- hexagonal Ti3Se4(10-10) on a cubic LaMg(111) substrate: ML-r2SCAN+rVV10 shortest interatomic distance across the interface 2.71 Å
- Sr2Ni2P (R-3m): ML-r2SCAN+rVV10 mean imaginary part of the interband dielectric function from 800 to 2500 nm 16.1
- GdAtBr2 (C2/m): ML-r2SCAN+rVV10 ΔE to next CB (same spin) 0.02 eV
- Mn6Zn2Cu3Sn9 (Imm2): ML-r²SCAN atomic volume 19.2 Å^3/atom